Ca20Bi4Ir7N [P4/mbm], (110) facet
functional: ML-r²SCAN
surface energy: 0.7 J m⁻²

ZnCuO2(O2) [P-1], (100) facet, from the bulk band edges
functional: ML-r²SCAN
ionization potential: 6.0 eV